This document contains no calculations or measurements, only machine-learned estimates of what each named method would give. Some random noise has been added.

For the trapping energy (energy released when the neutral cluster binds one more neutral interstitial) of the complex formed when an interstitial Ni atom joins a complex of one vacancy and four Mg on adjoining lattice sites in Ge (Fd-3m), estimated HSE06 yields about 1.7 eV.
The estimated HSE06 result for the pair dissociation energy (energy needed to split the neutral pair into isolated neutral defects) of P occupying one Si site in the first coordination shell of the Nb interstitial in SiGe is 0.08 eV.
The estimated HSE06 value of the neutral complex binding energy for a complex of the Ti_i defect and the Hf_i defect at nearest-neighbour separation in silicon is 0.91 eV.
Property: pairing energy (isolated neutral defects minus neutral pair, positive if bound); system: a defect pair in SiGe, ordered as zinc blende (the real alloy is random) with vanadium substituting for Ge next to an extra Ag atom between lattice sites; estimated HSE06 value: 1.9 eV.
Our estimated HSE06 estimate of the interstitial-to-cluster binding energy for germanium containing the Mo_i defect attached to a dopant-vacancy complex of composition Se3V (remark: all defects neutral) is 1.6 eV.
System: the dopant-decorated vacancy Be2V in Si (Fd-3m) after capturing the H interstitial; functional: estimated HSE06; interstitial detachment energy (cost of moving the added interstitial far from the cluster, all species neutral): about 2.61 eV.
Estimated neutral binding energy (referenced to the two isolated neutral defects, positive if pairing is favoured) for a complex of S substituting for Ge and P substituting for Si at nearest-neighbour separation in SiGe, ordered as zinc blende (the real alloy is random) (estimated HSE06): 1.22 eV.
The neutral-state binding energy that estimated HSE06 assigns to the nearest-neighbour pair of Ba at a site normally held by Si and substitutional F on the Si site in SiGe, ordered as zinc blende (the real alloy is random) is about 3.1 eV.
The estimated HSE06 number for the pairing energy (isolated neutral defects minus neutral pair, positive if bound) of the nearest-neighbour configuration of substitutional Br and substitutional Bi in germanium is 1.3 eV.
What does estimated HSE06 give for the defect-pair binding energy (all species neutral, positive for attraction) of the defect formed when a vacant Si site captures interstitial Co in SiGe? 3.17 eV.
The table lists the estimated HSE06 binding energy (cost of moving the two defects far apart, all species neutral) for the 1NN complex of the F-on-Ge substitution with Mg at a site normally held by Ge in SiGe (F-43m) as about 2.3 eV.
For the binding energy (energy released when two neutral defects form a neutral pair) of the nearest-neighbour pair of the Cd-on-Ge substitution and the Zn-on-Ge substitution in germanium, estimated HSE06 yields 0.86 eV.
With exchange and correlation described by estimated HSE06, the sequential binding energy (energy with which the preformed neutral cluster holds one further neutral interstitial) for a single B interstitial added to a single AlV defect in Ge is 4.8 eV.
According to estimated HSE06, the neutral-state binding energy for a complex of the S interstitial and substitutional F on the Ge site at nearest-neighbour separation in Ge (Fd-3m) equals 2.2 eV.
